Estimates, from a fitted model

For each compound: ML-estimated volume per atom [Å³]; ML-estimated formation enthalpy [eV per atom]; ML-estimated microhardness [GPa]; ML-estimated fusion temperature [K]
InFeRh3S7 | 17.62, -0.60, 4.93, 1400
Ce3Cu4Sn13 | 23.4, -0.39, 2.47, 1000
HfErPd2 | 19.07, -0.87, 2.79, 1800
AgH$_{9}$Zr$_{6}$IN$_{2}$ | 11.74, -0.84, 5.8, 1500
Mg$_{2}$SnGeP$_{4}$ | 23.2, -0.41, 6.1, 1200
Ga4Ag2S7 | 21.4, -0.76, 3.05, 1200
RbHo(WO$_{4}$)$_{2}$ | 13.49, -2.71, 4.58, 1600
Cs3Fe4Cl14 | 28.6, -1.46, 0.95, 660
C4SCl3.7I0.3O2 | 20.0, -0.33, 1.09, 370
Li$_{7}$Ni$_{10}$ | 12.01, -0.06, 2.15, 1000
Y2TlPd2O7 | 12.59, -2.07, 8.9, 1700
C$_{2}$Cl$_{2}$Cu$_{5}$H$_{6}$ | 11.73, -0.17, 2.31, 630
NaZrTeBiO$_{6}$ (#62) | 14.92, -2.05, 4.30, 1300
K3TmIr2O7 | 14.90, -1.85, 5.3, 1500
Ce4Si3Te12 | 31.9, -1.01, 2.19, 1300
Y$_{2}$H$_{6}$C$_{5}$O$_{11}$ | 10.19, -1.65, 2.90, 730